# Properties predicted by machine learning for known or invented materials (not calculations)

Compound & Space group & Functional & Theoretical maximum power conversion efficiency of a 0.5 μm thick solar cell from direct absorption [%] \\
\hline
NaSiB₆ & Cmce & ML-r2SCAN shifted to the HSE06 gap & 4.4 \\